Surrogate-model predictions

Formula; Theory; Separation work [J/m²]
orthorhombic Sc2Te3(001)/cubic CdS(110) interface; estimated r2SCAN+rVV10; 0.95